According to ML-HSE06, a CuInSeS(001) slab (I2<sub>1</sub>2<sub>1</sub>2<sub>1</sub>, no. 24) (from the bulk band edges) has an IP of 5.6 eV.

At the ML-r2SCAN+rVV10 level, CaZn<sub>2</sub>S<sub>3</sub> (Cc, no. 9) shows an effective mass of holes of 1.5 mₑ.

According to ML-r2SCAN+rVV10, Cr(110) on MoN-ended MoN(11−20) (δ-MoN structure) (remark: this method failed a lab check) has a work of interfacial separation per unit area of 4.1 J/m².

According to ML-r2SCAN, Pr<sub>2</sub>CoP (Amm2, no. 38) has an incompressibility of 69 GPa.

At the ML-r2SCAN level, the (111) surface of V2WY (Fm-3m) shows a work function φ of 2.9 eV.

At the ML-r2SCAN level, the (11-2) surface of Cu39Si10Ni26 (P-1) shows a F adsorption energy (r2SCAN) of -0.9 eV.

At the ML-r2SCAN+rVV10 level, amorphous Hf<sub>0.66</sub>Al<sub>0.23</sub>Zr<sub>0.11</sub>O<sub>x</sub>N<sub>y</sub> (N/(N+O) = 0.22) (remark: a learned potential made the glass) shows a mass density (ρ) of 8.1 g/cc.

According to ML-r2SCAN, SmAg2Zn3 (P6/mmm) has an E<sub>form</sub> of -0.3 eV/atom.

According to ML-HSE06, BiZrNbO<sub>6</sub> (P-31c, no. 163) has a high-frequency relative permittivity of 5.2.

At the ML-r2SCAN level, amorphous Fe<sub>24</sub>H<sub>34</sub>La<sub>8</sub>N<sub>34</sub> (2.261 g/cm3) (remark: a learned potential made the glass) shows a static relative permittivity ε<sub>r</sub> of 14.

According to ML-r2SCAN+rVV10, Hf(0001) on Ca(100) (remark: this method failed a lab check) has an interface separation energy of 1.8 J/m².

At the ML-r2SCAN+rVV10 with HSE06 band edges level, Sn(100)/Li<sub>2</sub>O(111) shows a barrier height Φ<sub>Bn</sub> of 5.1 eV.

According to ML-r2SCAN+rVV10 with HSE06 band edges, the MoSSe monolayer (Se side down)/TiSe<sub>2</sub> interface (remark: this method failed a lab check) has a barrier height Φ<sub>Bn</sub> of 1.7 eV.

According to ML-r2SCAN+rVV10, TiWO<sub>5</sub> (P4/nmm, no. 129) has a predicted E<sub>g</sub> of 2.0 eV.

According to ML-r2SCAN with HSE06 band edges, the interface between WB<sub>2</sub> and Si(001), with Er segregation (remark: this method failed a lab check; 4f levels left out) has a barrier height Φ<sub>Bn</sub> of 0.3 eV.

According to an ML model of the study of a defect (r2SCAN, against HSE06's band edges), interstitial Li (Li<sub>i</sub>) in Li<sub>2</sub>CaSnO<sub>3</sub>S (Cm, no. 8) (remark: further charges may be stable) has a defect formation energy E<sub>f</sub> (E<sub>F</sub> at midgap, most favorable chemical potentials) of 0.3 eV.